None of the values below was calculated or measured; each is a machine-learned estimate of what the named method would yield. Some random noise has been added.

With estimated r2SCAN meta-GGA, the solute segregation energy (energy with the dopant at its preferred interface site less that with it in the semiconductor) for Y₅Si₃ on Ge(100) with beryllium at a site normally held by Ge at the interface (remark: an idealized interface) is -1.09 eV.
Estimated r2SCAN meta-GGA predicts the solute segregation energy (energy with the dopant at its preferred interface site less that with it in the semiconductor) for the ScZn/Si(100) interface with one ruthenium atom in an interstitial position (remark: an idealized interface) to be about -2.5 eV.
Here the minimum segregation energy (interface minus semiconductor interior, at the most favourable site) for an interface between RhSb and Si(100) containing the Na_i defect (remark: an idealized interface) is given by estimated r2SCAN meta-GGA as -1.6 eV.
This section concerns substitutional bismuth at an interface site in the Pt₃Si/SiGe(100) stack (remark: an idealized interface), whose interface segregation energy (lowest-energy interface site minus semiconductor bulk site) in estimated r2SCAN meta-GGA is -1.07 eV.
The estimated r2SCAN meta-GGA result for the solute segregation energy (energy with the dopant at its preferred interface site less that with it in the semiconductor) of ScNiSi (relaxed from COD 1523283) on Si(100) with tin occupying one Si site at the interface (remark: an idealized interface) is -0.3 eV.
Note on substitutional boron on the Si site at the boundary between Si(110) and a film of Ni₃B (remark: an idealized interface): minimum segregation energy (interface minus semiconductor interior, at the most favourable site) with estimated r2SCAN meta-GGA is -0.9 eV.
With exchange and correlation described by estimated r2SCAN meta-GGA, the segregation energy (minimum dopant energy over interface sites minus its energy within the semiconductor) for an interface between Zr₂Si and Ge(111) containing gallium occupying one Ge site (remark: an idealized interface) is -0.5 eV.
Estimated r2SCAN meta-GGA | the Ni₂Si (Co2Si type)/Ge(100) interface with substitutional bismuth (remark: an idealized interface) | segregation energy (best interface site versus semiconductor bulk, negative values favour pile-up) | about -1.3 eV
[estimated r2SCAN meta-GGA] The bulk-to-interface segregation energy for the amorphous Y₂O₃/Si(100) heterointerface hosting a substitutional aluminum atom (remark: an idealized interface; a learned potential made the glass) is -1.0 eV.
The value we adopt for the estimated r2SCAN meta-GGA interface segregation energy (lowest-energy interface site minus semiconductor bulk site) of the Y₂Au/SiGe(100) heterointerface hosting the Pt_i defect (remark: an idealized interface) is -2.8 eV.
The estimated r2SCAN meta-GGA prediction for the bulk-to-interface transfer energy (dopant energy at the best interface site minus that in the semiconductor) of substitutional beryllium on the Si site at the interface of Si(111) with an overlayer of CuAl (remark: an idealized interface) is -1.5 eV.
For bismuth on a host lattice site at the interface of Be (hcp) on Si(110) (remark: an idealized interface), the segregation energy per dopant atom at the estimated r2SCAN meta-GGA level of theory is -0.92 eV.
